Formula & Symmetry & Case & Functional & Specific surface energy [J m-2] \\
\hline
Pb2AcIBrF5 & C2 & (100) surface & ML-r²SCAN+rVV10 & 0.34 \\